Machine-learning estimates, not calculations

| crystal | method | remark | work of separation [J/m²] |
|---|---|---|---|
| film of SrTl(110) [Pm-3m] on dysprosium dihydride (110) [Fm-3m] | estimated r2SCAN+rVV10 | - | 1.13 |
| film of platinum(110) [Fm-3m] on NaTmS2(10-14) [R-3m] | estimated r2SCAN+rVV10 | this method failed a lab check: work of separation | 2.15 |
| Fm-3m HoAs(100) on I4/mmm Ba2SnO4(001) | estimated r2SCAN+rVV10 | this method failed a lab check: work of separation | 1.29 |
| film of molybdenum disulfide (0001) [R3m] on InGaP2(100) [P-4m2] [zincblende (110)] | estimated r2SCAN+rVV10 | - | 0.29 |
| P-6m2 WN(10-12) on P4/nmm LaSF(001) | estimated r2SCAN+rVV10 | this method failed a lab check: work of separation | 2.02 |
| film of iridium oxide (101) [P42/mnm] on ZrMo2(100) [Fd-3m] | estimated r2SCAN+rVV10 | - | 5.16 |
| Fd-3m YNi2(111) on Pmmn Cu3Al(001) | estimated r2SCAN+rVV10 | - | 3.27 |
| film of ZrW2(111) [Fd-3m] on YPt2(111) [Fd-3m] | estimated r2SCAN+rVV10 | - | 5.23 |
| film of cobalt(0001) [P63/mmc] on titanium disilicide (010) [Cmcm] | estimated r2SCAN+rVV10 | - | 4.52 |
| YB-terminated yttrium diboride (11−21) (aluminium diboride type) covered by calcium(001) | estimated r2SCAN+rVV10 | this method has passed no lab check, and failed one on pairs that react | 1.77 |
| Fm-3m PbF2(110) on Fd-3m Ge(100) | estimated r2SCAN+rVV10 | - | 0.47 |
| film of iron rhodium (100) [Pm-3m] on magnesium fluoride (100) [P42/mnm] | estimated r2SCAN+rVV10 | this method failed a lab check: work of separation | 0.79 |
| film of Hf5Te4(110) [I4/m] on Co2MnSi(110) [Fm-3m] | estimated r2SCAN+rVV10 | - | 1.98 |
| film of zirconium diboride (10-11) [P6/mmm] on ditantalum nitride (0001) [P-31m] | estimated r2SCAN+rVV10 | - | 4.78 |
| film of lanthanum monoselenide (100) [Fm-3m] on SrIn2P2(10-10) [P63/mmc] | estimated r2SCAN+rVV10 | this method failed a lab check: work of separation | 0.64 |
| film of scandium vanadate (110) [I41/amd] on zinc antimonate (100) [P42/mnm] | estimated r2SCAN+rVV10 | - | 2.08 |
| film of molybdenum mononitride (11-20) [P63mc] on pentatantalum trisilicide (101) [I4/mcm] | estimated r2SCAN+rVV10 | - | 4.71 |
| film of titanium monoxide (201) [C2/m] on trinickel diselenide (01-12) [R32] | estimated r2SCAN+rVV10 | - | 2.12 |
| film of holmium monosulfide (100) [Fm-3m] on HfW2(111) [Fd-3m] | estimated r2SCAN+rVV10 | - | 2.53 |
| barium tungstate (101) (scheelite type) covered by Cu3Au(111) | estimated r2SCAN+rVV10 | this method failed a lab check: a work of adhesion's change between two substrates | 0.52 |
| film of cesium oxide (10-14) [R-3m] on PZT 50/50 (110) [I4mm] [perovskite (100)] | estimated r2SCAN+rVV10 | - | 1.96 |
| I4/mcm V5Si3(100) on I4/mmm In(001) | estimated r2SCAN+rVV10 | - | 2.94 |
| Fd-3m LiZn(111) on P4/mmm CuAu(001) | estimated r2SCAN+rVV10 | - | 2.73 |
| film of lutetium monosulfide (100) [Fm-3m] on barium triselenide (001) [P-421m] | estimated r2SCAN+rVV10 | this method failed a lab check: work of separation | 1.87 |
| beryllium oxide (11−20) (wurtzite type) covered by thallium(0001) | estimated r2SCAN+rVV10 | this method failed a lab check: a work of adhesion's change between two substrates | 0.39 |
| film of BaNb4O6(001) [P4/mmm] on nickel antimonide (10-11) [P63/mmc] | estimated r2SCAN+rVV10 | - | 1.5 |
| film of silver chloride (100) [Fm-3m] on SnF3(100) [Fm-3m] | estimated r2SCAN+rVV10 | - | 0.32 |
| film of LaRu2(100) [Fd-3m] on ScNiBi(100) [F-43m] | estimated r2SCAN+rVV10 | this method failed a lab check: work of separation | 2.51 |
| Im-3m Cr(110) on C2/m TiO(001) | estimated r2SCAN+rVV10 | - | 2.75 |
| film of potassium antimonide (0001) [P63/mmc] on Rb2PtS2(011) [Immm] | estimated r2SCAN+rVV10 | - | 0.37 |
| film of Ta5B6(111) [Cmmm] on cobalt aluminide (100) [Pm-3m] | estimated r2SCAN+rVV10 | - | 5.49 |
| film of TaRu(110) [P4/mmm] on TmAu(110) [Pm-3m] | estimated r2SCAN+rVV10 | - | 3.38 |